ML estimates for materials that may not exist.

ML-r2SCAN+rVV10 with HSE06 band edges run on Y(0001) on BN(0001) (layered boron nitride structure) finished: electron barrier = 1.74 eV
ML-HSE run on NaNbN₂ [P2₁/c] finished: estimated band gap = 2.39 eV
ML-r2SCAN+U and HSE06 run on CrP₂O₇ [P2₁] finished: electronic permittivity = 3.69
ML-r2SCAN+rVV10 run on monolayer antimonene on Pt(100) finished: unrelaxed work of separation = 2.43 J/m²
ML-HSE06 on a learned potential's paths run on In₃GaAs₄ [P4̄3m], In vacancy migration, ion charge: 3, path: the easiest finished: migration barrier = 1.65 eV
ML-r²SCAN run on amorphous SiO₂/HfO₂ stack with a layer of zirconium oxide (remark: a learned potential made the glass; this method failed a lab check; the HfO2 is largely crystalline) finished: threshold shift = -0.091 V
ML-HSE run on RbPaVO₄ [P4₂/mcm], Zr_Rb (remark: further charges may be stable) finished: transition level above valence band (+1/0) = 1.83 eV
ML-r2SCAN with HSE06 band edges run on HgCdS₂ [Pna2₁], Eu_Hg, optimal growth conditions for forming the defect (remark: further charges may be stable) finished: formation energy with Fermi level in mid gap = 0.80 eV